Estimates, from a fitted model

For each compound: ML-estimated melting point [kelvin]; ML-estimated formation enthalpy [eV per atom]; ML-estimated bulk modulus [GPa]; ML-estimated thermal conductivity [W/(m K)]
TmYO3: 2500 -3.9 155 4.09
BaCsH3: 920 -0.48 14.9 2.03
SrGe4: 930 -0.30 56 9.3
TbGdCu5: 1200 -0.24 86 26.3
CrGaTe: 1100 -0.32 42.9 3.68
SrNi2Al: 1200 -0.33 58 34.9
Fe15Ge26: 1100 -0.08 136 3.62
Rb3CeBr6: 940 -2.1 14.2 0.65